These calculated values have been blurred a little, so none is exact

According to approximate hybrid DFT (HSE06), aluminum incorporated on the zirconium sublattice neighboring aluminum incorporated on the zirconium sublattice (Al(Zr)–Al(Zr)) in monoclinic ZrO₂ has a complex binding energy for Fermi level in the middle of the gap (positive means attraction) of 0.24 eV.
According to approximate hybrid DFT (HSE06), carbon incorporated on the sulfur sublattice neighboring carbon incorporated on the sulfur sublattice (C(S)–C(S)) in molybdenite (MoS₂) (space group #194) has a complex binding energy for (C(S)-C(S))⁻ from C(S)⁻ + C(S)⁰ (positive means attraction) of 0.98 eV.
According to approximate hybrid DFT (HSE06), gallium incorporated on the indium sublattice neighboring hafnium incorporated on the indium sublattice (Ga(In)–Hf(In)) in cubic In₂O₃ has a complex binding energy for (Ga(In)-Hf(In))⁺ from Ga(In)⁰ + Hf(In)⁺ (positive means attraction) of -0.32 eV.
At the approximate hybrid DFT (HSE06) level, phosphorus incorporated on the silicon sublattice neighboring a silicon vacancy (P(Si)–V(Si)) in β-Si₃N₄ (space group #176) (remark: the host may rearrange around P_Si–v_Si(-1); P_Si–v_Si can rearrange into a lower defect; v_Si can rearrange into a lower defect) shows a complex binding energy for (P(Si)-V(Si))⁻ from P(Si)⁺ + V(Si)²⁻ (positive means attraction) of 2.09 eV.
According to approximate hybrid DFT (HSE06), a carbon antisite on the silicon site neighboring sulfur incorporated on the carbon sublattice (C(Si)–S(C)) in 4H-SiC (space group #186) (remark: C_Si–S_C can rearrange into a lower defect) has a complex binding energy for (C(Si)-S(C))⁰ from C(Si)⁰ + S(C)⁰ (positive means attraction) of 1.96 eV.
At the approximate hybrid DFT (HSE06) level, gallium incorporated on the aluminum sublattice neighboring an oxygen vacancy (Ga(Al)–V(O)) in θ-Al₂O₃ (space group #12) shows a complex binding energy for (Ga(Al)-V(O))⁻ from Ga(Al)⁰ + V(O)⁻ (positive means attraction) of 1.45 eV.
According to approximate hybrid DFT (HSE06), a germanium vacancy neighboring interstitial hydrogen (V(Ge)–Hᵢ) in alpha-quartz GeO₂ (remark: v_Ge–H_i(-3) may not be converged; v_Ge–H_i can rearrange into a lower defect; v_Ge(-4) may not be converged; v_Ge can rearrange into a lower defect) has a complex binding energy for (V(Ge)-Hᵢ)³⁻ from V(Ge)⁴⁻ + Hᵢ⁺ (positive means attraction) of 4.04 eV.
At the approximate hybrid DFT (HSE06) level, substitutional indium neighboring interstitial oxygen (In(Si)–Oᵢ) in diamond cubic Si shows a complex binding energy for (In(Si)-Oᵢ)⁻ from In(Si)⁻ + Oᵢ⁰ (positive means attraction) of -0.12 eV.
According to approximate hybrid DFT (HSE06), Ca on Y's site next to Ca on Y's site in cubic Y2O3 (space group Ia-3) (remark: the host may rearrange around Ca_Y–Ca_Y(+1); the host may rearrange around Ca_Y(+1)) has a complex binding energy for (Ca(Y)-Ca(Y))⁺ from Ca(Y)⁰ + Ca(Y)⁺ (positive means attraction) of 0.91 eV.
At the approximate hybrid DFT (HSE06) level, Mg on Al's site next to Mg on Al's site in wurtzite AlN (space group P63mc) shows a complex binding energy for (Mg(Al)-Mg(Al))⁺ from Mg(Al)⁰ + Mg(Al)⁰ + h⁺ (positive means attraction) of 0.06 eV.
According to approximate hybrid DFT (HSE06), nitrogen incorporated on the oxygen sublattice neighboring yttrium incorporated on the hafnium sublattice (N(O)–Y(Hf)) in ordered Hf₀.₅Zr₀.₅O₂ (space group #7) (compositionally ordered alloy) has a complex binding energy for (N(O)-Y(Hf))²⁻ from N(O)⁻ + Y(Hf)⁻ (positive means attraction) of -0.03 eV.
At the approximate hybrid DFT (HSE06) level, arsenic incorporated on the nitrogen sublattice neighboring fluorine incorporated on the nitrogen sublattice (As(N)–F(N)) in wurtzite GaN shows a complex binding energy for (As(N)-F(N))⁰ from As(N)⁰ + F(N)⁰ (positive means attraction) of 0.84 eV.
At the approximate hybrid DFT (HSE06) level, N on O's site next to S on O's site in monoclinic HfO2 (space group P21/c) (remark: a level of N_O–S_O may be missing) shows a complex binding energy for (N(O)-S(O))⁺ from N(O)⁻ + S(O)²⁺ (positive means attraction) of 2.08 eV.
At the approximate hybrid DFT (HSE06) level, Cl on Te's site next to N on Te's site in ZnTe (space group F-43m) shows a complex binding energy for (Cl(Te)-N(Te))⁰ from Cl(Te)⁺ + N(Te)⁻ (positive means attraction) of 0.18 eV.
According to approximate hybrid DFT (HSE06), nitrogen incorporated on the oxygen sublattice neighboring niobium incorporated on the tin sublattice (N(O)–Nb(Sn)) in rutile SnO₂ (remark: N_O–Nb_Sn(+6) may not be converged; the host may rearrange around N_O–Nb_Sn(+6); N_O(+5) can rearrange into a lower defect; N_O(+5) may not be converged; the host may rearrange around N_O(+5)) has a complex binding energy for (N(O)-Nb(Sn))⁶⁺ from N(O)⁵⁺ + Nb(Sn)⁺ (positive means attraction) of -0.5 eV.
At the approximate hybrid DFT (HSE06) level, nitrogen incorporated on the oxygen sublattice neighboring tin incorporated on the gallium sublattice (N(O)–Sn(Ga)) in beta-Ga₂O₃ shows a complex binding energy for Fermi level at the conduction band minimum (positive means attraction) of 0.98 eV.